{"compound": "Zn₂Sc₂(B₂O₅)(BO₃)₂", "space_group": "C2/c, monoclinic", "system": "point defect C_O, in the growth that favours it most", "method": "ML-r2SCAN with HSE06 band edges", "remark": "further charges may be stable", "midgap formation energy [eV]": 4.29}